{"formula": "MgxZn1−xO (x = 0.3125)/AlN heterojunction (substrate: ZnO(0001))", "xc": "ML-HSE06 + spin-orbit coupling", "remark": "this method failed a lab check", "hole barrier from the first layer into the second [eV]": 0.19}